Approximate values: calculated results with some random noise added.

Result for Si on Hf's site next to interstitial O in monoclinic HfO2 (P21/c), approximate PBE0 level, pairing energy (Si_Hf⁰ + Oᵢ¹⁺ ⇌ (Si_Hf–Oᵢ)¹⁺, isolated defects minus complex): 1.00 eV.
Result for Ca on Y's site next to a vacancy of Y in cubic Y2O3 (Ia-3) (remark: the host may rearrange around Ca_Y–v_Y(0); the host may rearrange around v_Y(+1)), approximate HSE06 level, pairing energy (Ca_Y¹⁻ + V_Y¹⁺ ⇌ (Ca_Y–V_Y)⁰, isolated defects minus complex): 0.65 eV.
For a system consisting of the vacancy-Ti pair (V_In–Ti_In) in c-In₂O₃ (remark: the host may rearrange around Ti_In–v_In(+1)), the approximate PBE0 pairing energy (Ti_In¹⁺ + V_In⁰ ⇌ (Ti_In–V_In)¹⁺, isolated defects minus complex) is about 0.48 eV.
Method: approximate HSE06; property: pairing energy (Si_Ga¹⁺ + Oᵢ⁰ ⇌ (Si_Ga–Oᵢ)¹⁺, isolated defects minus complex); structure: the O-Si pair (Oᵢ–Si_Ga) in InGaZnO₄ (No. 10, ordered alloy); value: 0.1 eV.
Using approximate r2SCAN, we find that the pairing energy (Ti_Ga¹⁺ + V_O²⁺ ⇌ (Ti_Ga–V_O)³⁺, isolated defects minus complex) for the vacancy-Ti pair (V_O–Ti_Ga) in monoclinic Ga₂O₃ is about -1.02 eV.
The approximate r2SCAN value of the pairing energy (Si_Hf⁰ + Nᵢ²⁺ ⇌ (Si_Hf–Nᵢ)²⁺, isolated defects minus complex) for Si on Hf's site next to interstitial N in monoclinic HfO2 (P21/c) (remark: N_i can rearrange into a lower defect) is 1.55 eV.
For a system consisting of Ga on Ge's site next to Ga on Ge's site in rutile GeO2 (P42/mnm), the approximate HSE06 pairing energy (Fermi level at the valence band maximum, isolated defects minus complex) is -0.09 eV.
The approximate HSE06 result for the pairing energy (Ca_La⁰ + Hf_Al¹⁺ ⇌ (Ca_La–Hf_Al)¹⁺, isolated defects minus complex) of the Hf-Ca pair (Hf_Al–Ca_La) in rhombohedral LaAlO₃ (No. 167) is about 0.22 eV.
In this work, the pairing energy (Si_Sc¹⁻ + V_O¹⁻ + e⁻ ⇌ (Si_Sc–V_O)³⁻, isolated defects minus complex) for Si on Sc's site next to a vacancy of O in cubic Sc2O3 (Ia-3) at the approximate HSE06 level is about 1.60 eV.
The table lists the approximate HSE06 pairing energy (Fermi level at the conduction band minimum, isolated defects minus complex) for the F-Be pair (Fᵢ–Be_Si) in 4H-SiC (No. 186) (remark: Be_Si–F_i can rearrange into a lower defect) as -0.92 eV.
Within approximate r2SCAN, the pairing energy (Ge_Si⁰ + Siᵢ¹⁻ ⇌ (Ge_Si–Siᵢ)¹⁻, isolated defects minus complex) for the Si-Ge pair (Siᵢ–Ge_Si) in Si comes to 0.0 eV.
When the Si-Ga pair (Si_Ge–Ga_Ge) in tetragonal GeO₂ is treated with approximate HSE06, the pairing energy (Ga_Ge¹⁻ + Si_Ge⁰ ⇌ (Ga_Ge–Si_Ge)¹⁻, isolated defects minus complex) is -0.09 eV.
